Properties predicted by machine learning for materials that may not exist (not simulated directly):

Calculations on Pr on Ag's site in Pr2Ag2SeS3 (R3m) (in the growth that favours it most) with ML-r2SCAN with HSE06 band edges (remark: further charges may be stable) yield an E_form (E_F at midgap) of 2.24 eV.
Calculations on amorphous Ge25Te38Se37 (at.%) with ML-r2SCAN+D3 (remark: a learned potential made the glass) yield an estimated E_gap (excl. tail states) of 1.22 eV.
Calculations on CrFe6Ge2HO14 (P42mc) with ML-r2SCAN+U (remark: without LO-TO splitting) yield a highest optical phonon frequency at Γ of 1605 cm^-1.
With an ML model of a learned potential, we obtain for amorphous (SiO2)0.936(Sc2O3)0.064 a density of 2.29 g/cm³.
Calculations on PbAlTeO6 (P-31c) with ML-r2SCAN yield a compression modulus of 126 GPa.
Calculations on the (11-1) surface of Mn2MoC (C2/c, monoclinic) with ML-RPBE yield an E_ads(N) from RPBE of -1.14 eV.
Calculations on amorphous Si42Zn23Ni19Sn16 oxide with ML-r2SCAN+rVV10 (remark: a learned potential made the glass) yield a Young modulus of 84 GPa.
With ML-r2SCAN, we obtain for Ti4HfN4 (C2/m, monoclinic) a resistivity ρ at 300 K of 44.8 μΩ·cm.